Machine-learning estimates, not calculations

crystal & theory & interfacial work of separation [J m-2] \\
\hline
cubic Co$_2$MnSi(111) grown on cubic PaN(111) & surrogate r2SCAN+rVV10 & 4.7 \\